Estimated by a model fitted to DFT

## Fm-3m GeTe (110)/I4/mmm La2O2Te (103) interface
ML-estimated r2SCAN+rVV10 results
W_sep: 0.54 J/m²

## Os (0001)/Re-terminated ReB2 (0001) stack
ML-estimated r2SCAN+rVV10 results
remark: this method has passed no lab check, and failed one on pairs that react
W_sep: 6.7 J/m²

## Fm-3m Rh (111)/Cmcm CaAg (001) interface
ML-estimated r2SCAN+rVV10 results
W_sep: 2.82 J/m²

## R-3m Bi2Se3 (0001)/I4/mmm K2HgO2 (110) interface
ML-estimated r2SCAN+rVV10 results
W_sep: 0.28 J/m²

## P63/mmc Zr (0001)/Pnma Sb2S3 (100) interface
ML-estimated r2SCAN+rVV10 results
remark: this method failed a lab check: work of separation
W_sep: 3.33 J/m²

## Fd-3m LiZn(100) on P4/mmm FePd(001)
ML-estimated r2SCAN+rVV10 results
W_sep: 2.8 J/m²

## P42/nmc Nb4O5(100) on I4/mcm Mo5Si3(110)
ML-estimated r2SCAN+rVV10 results
W_sep: 3.71 J/m²

## Cmcm ZrSi2 (010)/P63/mmc Tm (0001) interface
ML-estimated r2SCAN+rVV10 results
W_sep: 3.75 J/m²

## R-3m PdCoO2 (01-12)/I-42m Cu2CdSnTe4 (103) interface
ML-estimated r2SCAN+rVV10 results
remark: this method failed a lab check: work of separation
W_sep: 0.85 J/m²

## P63/mmc AuSn (10-10)/Cmmm Ta5B6 (010) interface
ML-estimated r2SCAN+rVV10 results
W_sep: 2.05 J/m²

## P63/mmc V2GaC (0001)/Cmce CoGe2 (201) interface
ML-estimated r2SCAN+rVV10 results
W_sep: 4.36 J/m²

## P63/mmc WSe2 (0001)/P2/c InNbO4 (010) interface
ML-estimated r2SCAN+rVV10 results
W_sep: 0.37 J/m²